Task: estimate the ML-DD-RSH-CAM result for a sulfur vacancy defect in Al4Si2O7S3 in I4mm, No. 107 (remark: further charges may be stable).
Answer: charge-state transition level (+1/0) referenced to the VBM 3.62 eV

Q: What does ML-r²SCAN give for CuTe in Pmmn, No. 59?
A: The shear elastic modulus is 11.3 GPa.

Task: estimate the ML-r²SCAN result for Sr5SnPdSe2S5 in C2221.
Answer: shear elastic modulus 27.0 GPa

Task: estimate the ML-r²SCAN result for ordered Rb0.5Na0.5AgN2O6 in C2/m, No. 12.
Answer: electronic contribution to the dielectric constant 2.67

Task: estimate the ML-r2SCAN+rVV10 with HSE06 band edges result for O vacancy in NaSiON in Pna21 (remark: further charges may be stable).
Answer: charge-state transition level (0/−1) referenced to the VBM 5.13 eV

Task: estimate the ML-HSE06 with spin–orbit coupling result for an Al0.5625Ga0.4375As0.875Sb0.125/Mg0.4375Zn0.5625S heterostructure, pseudomorphic on Si0.03125Ge0.96875(110) (remark: this method failed a lab check).
Answer: valence-band edge of Al0.5625Ga0.4375As0.875Sb0.125 above that of Zn0.5625Mg0.4375S 2.04 eV

Task: estimate the ML-r2SCAN+rVV10 with HSE06 band edges result for Ru (0001) on a MgAl2O4 (001) substrate.
Answer: φBn 3.33 eV

Task: estimate the ML-r2SCAN+U result for FeCr2Ge4O12 in C2.
Answer: hole effective mass mp* 24.8 m_e

Task: estimate the ML-HSE result for TlBi(SeO4)2 in C2/m, No. 12.
Answer: estimated electronic band gap 4.61 eV

Task: estimate the ML-r2SCAN+U+rVV10 result for CaV2GaF12 in Pmmn, No. 59.
Answer: ΔEf -3.23 eV atom⁻¹

Q: What does ML-r2SCAN+rVV10 give for Sr5PuNi4O14 in Pca21, No. 29?
A: The ΔEf is -2.32 eV atom⁻¹.

Task: estimate the ML-r²SCAN result for Yb4Zn4CuAg3 in I4mm, No. 107.
Answer: plasma frequency ωp 3.63 eV